Surrogate-model predictions

Q: What does ML-r²SCAN+rVV10 give for hexagonal vanadium diboride (10-11) grown on tetragonal manganese(II) fluoride (100) (remark: this method failed a lab check: work of separation)?
A: The ideal work of separation is 0.9 J/m^2.